Learned estimates of DFT results.

When F-43m CuI(110) on Pnma YCuS2(001), fit 3 is calculated with ML-r2SCAN+rVV10 (remark: this method failed a lab check), the work of separation is 0.37 J/m².
We ran ML-r2SCAN+rVV10 on Cmcm TaB(010) on Pm-3m HoRh(110), fit 2 (remark: this method failed a lab check) and found that its work of separation is 3.93 J/m².
When Ac (100) covered by CuSe$_2$ (010) is calculated with ML-r2SCAN+rVV10 (remark: this method failed a lab check), the work of separation is 3.63 J/m².
We ran ML-r2SCAN+rVV10 on BaSe (100) covered by BaSnO$_3$ (110) (remark: this method failed a lab check) and found that its work of separation is 0.75 J/m².